ML estimates for known or invented materials (not first-principles results).

* (010)-oriented Ta$_{11}$Cr surface (space group Cmmm): ML-r2SCAN work function 4.81 eV